Crystal, Method, Remark, Young modulus [GPa]
a-Ge40Se25Te35, ML-r2SCAN+rVV10, a learned potential made the glass, 23.2